Surrogate-model predictions

ML-hybrid DFT (HSE06) predicts that the vanadium interstitial neighboring substitutional C on the Hf site in monoclinic HfO₂ has a binding energy (positive if they attract) (C_Hf(-2) + vanadium_i(0) → C_Hf–vanadium_i(-2)) of 3 eV.
ML-predicted r2SCAN predicts that diffusing Hf interstitials in charge state 0 in SiC in F-43m (3C) has a migration barrier of 1.74 eV.
ML-estimated r2SCAN gives Se_O + V_O complex in charge state 0 in ZrO2 (monoclinic) an activation energy for migration of 2.78 eV.
ML-HSE06 gives a complex of Cd at an Al site and substitutional Mg on the Al sublattice in θ-Al2O3 in C2/m (remark: shallow levels aren't counted) a transition level above valence band (-1/-2) of 1.71 eV.